Approximate values from a learned model for known or invented materials

Calculations on VAg (111) in Pm-3m with ML-r2SCAN yield an E_surf of 1.61 J m-2. Calculations on the point defect V_Cr (q = 0) in MoCrC2 in Pmm2 (Cr-rich regime) with ML-r2SCAN yield a formation energy E_f of 3.88 eV. With ML-r2SCAN+rVV10, we obtain for amorphous Si74Sr26 oxide (remark: a learned potential made the glass) a ρ of 2.94 g/cm^3. Calculations on Sr6Ca4Co3Ni3Sb4 in Cm with ML-r2SCAN yield an estimated E_gap of 0.00 eV. With ML-r2SCAN with HSE06 band edges, we obtain for the point defect O_i in V3SbO10 in P4/n (at the defect's most favorable μ limit) (remark: further charges may be stable) a defect formation energy at mid-gap of 1.89 eV. With ML-RPBE, we obtain for Ti2Hf3N4 (01-12) in P-3m1 a hydrogen adsorption energy calculated with the RPBE functional of -1.01 eV. Calculations on amorphous Ca32La31Ta37 with ML-r2SCAN (remark: a learned potential made the glass) yield a ρ of 6.54 g/cm^3. With ML-PBEsol, we obtain for CuTi3N4 in Pm-3m an estimated E_gap of 0.00 eV. Calculations on MgAs3Pt6 (0001) in R-3m with ML-r2SCAN yield a S adsorption energy (r2SCAN) of -0.61 eV. With ML-r2SCAN+rVV10 with HSE06 band edges, we obtain for the cubic platinum(111)/trigonal BaMg2Sb2(10-11) interface (remark: this method failed a lab check) a ΦBn of 0.51 eV. With ML-r2SCAN+rVV10, we obtain for double-layer ScHCl (remark: this method failed a lab check) a separation energy per unit area of 0.232 J m-2. With ML-r2SCAN, we obtain for LaAl3 (131) in Cmcm an E_surf of 1.06 J m-2. Calculations on Sr4FeAsO8 (110) in Cmmm (from the bulk band edges) with ML-HSE06 yield an E_vac − E_VBM of 4.41 eV. Calculations on the point defect H_i in AgCuInGaTe4 in I-4 with an ML model of the study of a defect (r2SCAN+rVV10, against HSE06's band edges) (remark: further charges may be stable) yield a defect formation energy for a midgap Fermi level, minimized over the allowed atomic chemical potentials of 1.88 eV. Calculations on BaIrGe in I4_1/a with ML-r2SCAN+rVV10 yield an estimated E_gap of 0.00 eV. Calculations on amorphous 78Ta2O5–22Al2O3 (mol%) with ML-r2SCAN with HSE06's shift (remark: a learned potential made the glass; this method failed a lab check) yield an estimated Eg (Tauc) of 4.76 eV. With ML-r2SCAN+rVV10, we obtain for amorphous 70HfO2–23SiO2–7TiO2 (mol%) (remark: a learned potential made the glass) an energy of formation ΔEf of -3.50 eV/atom. Calculations on rhodium(001)/zirconium disilicide (001) with ML-r2SCAN+rVV10 (remark: this method failed a lab check) yield an interface separation energy of 5.22 J m-2. Calculations on the point defect In_Au in AuInS2 in Ibam with ML-r2SCAN with HSE06 band edges (remark: further charges may be stable) yield an acceptor level (0/-) above Ev of 1.76 eV. With ML-r2SCAN, we obtain for an amorphous SiO2/HfO2 stack with an oxide layer whose cations are 75% radium and 25% barium (remark: a learned potential made the glass; this method failed a lab check; the HfO2 is largely crystalline) a ΔVt of -1.224 V. Calculations on amorphous La0.7Ti0.3O1N0.43 on Si with ML-r2SCAN with hybrid band edges (remark: a learned potential made the glass; this method failed a lab check) yield an electron tunneling barrier of 1.15 eV. With ML-r2SCAN+rVV10, we obtain for Ba7NaSrH12Br5 in P-6 (at 300 K) a lattice contribution to thermal conductivity in the isotopically pure limit of 2.17 W m-1 K-1. Calculations on a β-(AlxIn1−x)2O3 (x = 0.75)/β-Al1.25In0.5Ga0.25O3 heterostructure, coherently strained to (−201)-oriented β-Ga2O3 with an ML model of a dielectric-dependent hybrid + spin-orbit coupling (remark: this method failed a lab check) yield a valence band offset of β-Al1.5In0.5O3 with respect to β-Al1.25In0.5Ga0.25O3 of -0.16 eV. Calculations on a-Si24P5Se71 with ML-r2SCAN with HSE06's shift (remark: a learned potential made the glass; this method failed a lab check) yield an estimated Eg (Tauc) of 2.13 eV.